Estimates, from a fitted model

Columns: ML-estimated elastic constant c12 [GPa]; ML-estimated Debye temperature [K]; ML-estimated shear modulus [GPa]; ML-estimated mean atomic volume [Å³/atom]; ML-estimated thermal conductivity [W/(m K)]
zirconium monoboride (ZrB) is 88, 601, 131, 13.51, 41.2
intermetallic YEr is 28.9, 201, 26.1, 31.6, 11.3
IrC is 181, 356, 137, 10.64, 53